ML-r2SCAN gives MgBa$_5$O$_6$ (C2/m, no. 12) a static dielectric constant of 51.2.
ML-r2SCAN+U and HSE06 gives Cu$_2$ZnV$_2$P$_2$O$_{13}$ (I4$_1$/amd, no. 141) a static dielectric constant of 11.1.
ML-r2SCAN gives Na$_2$RbPO$_4$ (Pna2$_1$, no. 33) a static dielectric constant of 6.37.
ML-r2SCAN and r2SCAN+rVV10 gives HfSrS$_3$ (R3c, no. 161) a static dielectric constant of 31.5.
ML-r2SCAN gives CeK$_2$O$_3$ (C2/m, no. 12) a static dielectric constant of 14.3.
ML-r2SCAN and r2SCAN+rVV10 gives Sr$_3$TeS$_2$ (P$\bar{3}$m1, no. 164) a static dielectric constant of 10.6.
ML-r2SCAN gives ScCuSeS (C2/m, no. 12) a static dielectric constant of 17.4.
ML-r2SCAN+U, with HSE06's ε∞ gives CrCu$_3$O$_4$ (P2/m, no. 10) a static dielectric constant of 9.4.
ML-r2SCAN and HSE06 predicts that PdHgO$_2$ (Pmna, no. 53) has a static dielectric constant of 9.2.
ML-r2SCAN and r2SCAN+rVV10 predicts that Cs$_2$Se$_2$ (Immm, no. 71) has a static dielectric constant of 5.42.
ML-r2SCAN and r2SCAN+rVV10 predicts that GaCuTeSe (Cc, no. 9) has a static dielectric constant of 12.8.
ML-r2SCAN+U and HSE06 predicts that CoAs$_2$O$_6$ (C2/c, no. 15) has a static dielectric constant of 7.2.
ML-r2SCAN predicts that Na2PtH6 (Fm-3m) has a static dielectric constant of 6.53.
ML-r2SCAN predicts that Hf$_6$CoCl$_{15}$ (Im$\bar{3}$m, no. 229) has a static dielectric constant of 8.4.
ML-r2SCAN gives Ti$_2$SrBa$_2$O$_7$ (P4/nmm, no. 129) a static dielectric constant of 71.
ML-r2SCAN and PBEsol+U predicts that InHg$_2$AgS$_4$ (Pna2$_1$, no. 33) has a static dielectric constant of 16.3.
ML-r2SCAN and r2SCAN+rVV10 gives CoZn$_3$Se$_4$ (I$\bar{4}$2m, no. 121) a static dielectric constant of 9.5.
ML-r2SCAN gives InDyO$_3$ (P6$_3$cm, no. 185) a static dielectric constant of 12.5.
ML-PBEsol+U predicts that La4MnO7 (C2/m) has a static dielectric constant of 34.4.
ML-r2SCAN+U and HSE06 predicts that TiScSbO$_6$ (P2$_1$/c, no. 14) has a static dielectric constant of 23.1.
ML-r2SCAN gives layered Ti$_3$Li$_2$O$_7$ a static dielectric constant of 23.1.
ML-r2SCAN predicts that BeLi$_2$Cl$_4$ (Fd$\bar{3}$m, no. 227) has a static dielectric constant of 7.8.
ML-r2SCAN and HSE06 predicts that Zr$_2$Gd$_2$O$_7$ (C2/m, no. 12) has a static dielectric constant of 11.1.
ML-r2SCAN predicts that SbPS$_4$ (P$\bar{1}$, no. 2) has a static dielectric constant of 18.7.
ML-r2SCAN gives In$_2$Na$_2$GeS$_6$ (P31m, no. 157) a static dielectric constant of 11.0.
ML-r2SCAN and r2SCAN+rVV10 gives MgCaNa$_2$Sb$_2$ (Pmc2$_1$, no. 26) a static dielectric constant of 15.1.
ML-r2SCAN and HSE06 predicts that ordered AgBiSe$_{0.5}$S$_{1.5}$ (Imm2, no. 44) has a static dielectric constant of 85.
ML-r2SCAN+U, with HSE06's ε∞ gives Mn$_3$ZnTeO$_{10}$ (P4$_2$nm, no. 102) a static dielectric constant of 16.1.
ML-r2SCAN+rVV10 and HSE06 gives ordered Ta$_{0.5}$Nb$_{1.5}$CoF$_{12}$ (P$\bar{6}$2c, no. 190) a static dielectric constant of 6.19.
ML-r2SCAN and HSE06 predicts that Sn$_3$Sr$_2$Ba$_4$F$_{24}$ (P2$_1$, no. 4) has a static dielectric constant of 8.8.
ML-r2SCAN predicts that Ba2Ge(IO3)6 (C2/m) has a static dielectric constant of 12.6.
ML-r2SCAN gives EuAsO$_4$ (I4$_1$/a, no. 88) a static dielectric constant of 13.4.